Compound; Symmetry; Functional; Vacuum work function [eV]
La2P4Pd3Zn(112) surface; P-4m2; ML-DFT-r2SCAN; 3.94